Surrogate-model predictions for materials that may not exist.

## Ni2PdSb in No. 225
ML-r²SCAN results
binding energy per atom relative to free atoms (SOC included): 4.1 eV atom⁻¹

## NiYGe2 in No. 71
ML-r²SCAN results
binding energy per atom relative to free atoms (SOC included): 4.8 eV atom⁻¹

## Ba2Sr3Ni10Pt25 in P42/mmc
ML-r²SCAN results
binding energy per atom relative to free atoms (SOC included): 5.0 eV atom⁻¹

## Sn2AlSc3C2 in No. 156
ML-r²SCAN results
binding energy per atom relative to free atoms (SOC included): 5.2 eV atom⁻¹

## KBaAlH6 in F-43m
ML-r²SCAN results
binding energy per atom relative to free atoms (SOC included): 2.8 eV atom⁻¹

## CuEu2Sb2 in No. 36
ML-r2SCAN+rVV10 results
binding energy per atom relative to free atoms (SOC included): 3.9 eV atom⁻¹

## Re2LiO4F7 in No. 150
ML-r2SCAN+rVV10 results
binding energy per atom relative to free atoms (SOC included): 4.9 eV atom⁻¹

## Ti4Tc2C3Si3 in C2/c
ML-r²SCAN results
binding energy per atom relative to free atoms (SOC included): 6.4 eV atom⁻¹

## InNbTa in No. 69
ML-r²SCAN results
binding energy per atom relative to free atoms (SOC included): 5.4 eV atom⁻¹

## SrHgPt2Ga in I-4m2
ML-r²SCAN results
binding energy per atom relative to free atoms (SOC included): 3.7 eV atom⁻¹

## In3CdSr3 in No. 12
ML-r²SCAN results
binding energy per atom relative to free atoms (SOC included): 2.4 eV atom⁻¹

## CaSmTaAl in Amm2
ML-r²SCAN results
binding energy per atom relative to free atoms (SOC included): 4.3 eV atom⁻¹

## PbTl4O3 in No. 130
ML-r2SCAN+rVV10 results
binding energy per atom relative to free atoms (SOC included): 3.0 eV atom⁻¹

## BiPd2Cu8 in No. 12
ML-r²SCAN results
binding energy per atom relative to free atoms (SOC included): 3.7 eV atom⁻¹

## Ir2SnPaBaO9 in No. 9
ML-r2SCAN+rVV10 results
binding energy per atom relative to free atoms (SOC included): 5.8 eV atom⁻¹

## MgFe2SnGe2 in Pmmm
ML-r²SCAN results
binding energy per atom relative to free atoms (SOC included): 3.5 eV atom⁻¹